Rough figures, taken from calculations and perturbed at random.

Modelling Ga_Si in the film at the a-Ni₀.₅₀Si₀.₅₀/Si interface (sample 3, site 10, neighbors: 7 Ni, 2 Si) with approximate r2SCAN (VASP, relaxed, force limit: 0.01), one finds that the segregation energy from the bulk is about -0.8 eV.
For the vacancy-H pair (V(N)–Hᵢ) in sinoite (disilicon dinitride oxide) (remark: v_N–H_i can rearrange into a lower defect), approximate r2SCAN gives the metastable transition level above valence band (-1/-2) as about 3.81 eV.
At the approximate HSE06 level, the segregation energy (from the interior of Si) for aluminum occupying Ge or Si lattice sites at the interface of Si₀.₅Ge₀.₅ on (001)-oriented silicon (1.69×10¹⁴ atoms/cm²) (remark: the alloy is an ordered stand-in) is -0.33 eV.
We consider vacancy-assisted diffusion of substitutional Zn on Mo sites in bcc molybdenum (No. 229), for which the approximate r2SCAN activation energy of diffusion is 4.34 eV.
Evaluating the binding energy (positive if they attract) (between neutral defects) for C on Si's site next to Sn on Si's site in α-quartz SiO2 (P3221) with approximate HSE06 gives about 1.0 eV.
Approximate r2SCAN+rVV10 | NbO₂(100) grown on InN(10-10) | work of separation | 1.13 J/m²
With exchange and correlation described by approximate r2SCAN with HSE06 band edges, the hole barrier for Mo₃Si on a Si(001) substrate, with segregated As (remark: this method failed its lab check) is about 0.64 eV.
We consider vacancy-assisted diffusion of substitutional Te on Si sites in 4H-silicon carbide (No. 186, q=-2), for which the approximate HSE06 migration barrier (within the (0 0 1) plane) is about 4.6 eV.
Going by approximate dielectric-dependent hybrid with spin–orbit coupling, the hole barrier from the first layer into the second for a LaAl₀.₂₅Sc₀.₇₅O₃/CaSnO₃ heterostructure, coherently strained to (001)-oriented SrTiO₃ should be 1.08 eV.
Estimated segregation energy at the deepest site for a solid solution of boron in titanium at a temperature of 800 K (approximate r2SCAN): -0.8 eV.
In approximate HSE06, the transition level above valence band (+2/+1) associated with Mn on Ga's site next to interstitial Ga in wurtzite GaN (P63mc) (remark: Mn_Ga–Ga_i(+2) has rearranged away from the named sites; Mn_Ga–Ga_i(+1) has rearranged away from the named sites) is about 2.43 eV.
If you need the energy relative to the main interface site (in place of Si, in the first atomic layer of Si) for Zn_Ge or Zn_Si at the Ge/Si(111) interface (1.95×10¹⁴ atoms/cm²), approximate r2SCAN gives about 0.5 eV.
We report the approximate r2SCAN partition energy (inside In0.25Ga0.75As less inside GaAs) for the In₀.₂₅Ga₀.₇₅As/GaAs(001) heterojunction with an interfacial P_As defect (1.56×10¹⁴ atoms/cm²) as 0.1 eV.
